Learned estimates of DFT results for possibly hypothetical materials:

Th2Dy (space group P-3m1) was studied in ML-r2SCAN+D4, where its bulk modulus equals 50.1 GPa. the junction between LaGa0.75Sc0.25O3 and SrZr0.25Sn0.75O3 grown on PbSn0.75Ti0.25O3(001) was studied in an ML model of a dielectric-dependent hybrid+SOC (remark: this method failed a lab check), where its ΔEv (first layer relative to the second layer) equals 0.61 eV. Within ML-r2SCAN, BiLaS2Se (space group I4mm) (T/K = 300) is found to have an isotope-pure lattice thermal conductivity (LTC) of 1.61 W/m-K. Ra2U2O7 (space group Imma) was studied in ML-r2SCAN+U, where its rigidity modulus equals 52 GPa. Within ML-r2SCAN, NdAlTeO6 (space group P-31c) is found to have a static k value of 12.2. a-Co66Mo14B20 was studied in ML-r2SCAN (remark: a learned potential made the glass; the modulus is about 15% above a fully relaxed glass's), where its modulus of elasticity in tension equals 189 GPa. Within ML-r2SCAN+rVV10, Cmcm CrB(010) on F-43m AlAs(110) (remark: this method failed a lab check) is found to have a work of separation per unit area of 2.69 J m-2. Within ML-r2SCAN+rVV10 with HSE06 band edges, Zr-terminated calcium zirconate (010) (orthorhombic perovskite structure) covered by antimony (0001) is found to have an electron injection barrier of 3.02 eV. Sr2CaB2O6 (space group C2/m) was studied in ML-r2SCAN, where its bulk modulus equals 92 GPa. Within ML-r2SCAN+rVV10, double-layer HgPb2O2Br2 (remark: this method failed a lab check) is found to have a separation energy per unit area of 0.357 J m-2. Within ML-r2SCAN+rVV10, C10H21Cl2N3OTe (space group P-1) is found to have a conduction-band effective mass of 6.3 m_e. amorphous SiMgO3 on GaN was studied in ML-r2SCAN with hybrid band edges (remark: a learned potential made the glass; this method failed a lab check), where its conduction-edge offset (insulator relative to the semiconductor) equals 3.01 eV. the (101) BeZn2Se3 surface (space group Pm) was studied in ML-r2SCAN+rVV10, where its surface energy equals 0.54 J m-2. palladium in molybdenum at 600 K was studied in ML-r2SCAN, where its grain-boundary segregation free energy ΔG_seg equals -1.17 eV. Within ML-r2SCAN, Pd5Ni3Se (space group I4/m) is found to have a predicted band-gap energy of 0.00 eV. Within ML-r2SCAN+rVV10, C11H8I3HgV3O (space group C2/m) is found to have a conduction-band effective mass of 4.3 m_e. Within ML-r2SCAN, amorphous Si98Y2 oxide (remark: a learned potential made the glass) is found to have a dielectric constant κ (static) of 3.93. In2Ti2ZrGa2Ba3N6 (space group P4/nmm) was studied in ML-PBEsol, where its rigidity modulus equals 38.4 GPa. Within ML-r2SCAN, CaMgAlPN4 (space group I-4) is found to have a rigidity modulus of 87 GPa. glassy 81.8Ga2O3·18.2MgO was studied in ML-r2SCAN+rVV10 (remark: a learned potential made the glass), where its density (d) equals 5.05 g/cm³. ZnGeAsP (space group Cc) was studied in ML-HSE06, where its high-frequency dielectric constant equals 10.8. Within ML-r2SCAN, Nb2MgRh9 (space group P4/mmm) is found to have an unscreened plasma frequency of 5.19 eV. Within ML-r2SCAN+rVV10, the (211) Fe2V4N surface (space group Fd-3m) is found to have a work function φ of 4.07 eV. Nb5Zr4O (space group Immm) was studied in ML-r2SCAN, where its rigidity modulus equals 39.7 GPa.